Formula & Symmetry & System & Functional & Formation energy [eV] \\
\hline
InGeO3 & P-31m, No. 162 & neutral O-site vacancy, in the oxygen-rich limit & ML-r2SCAN+rVV10 & 4.07 \\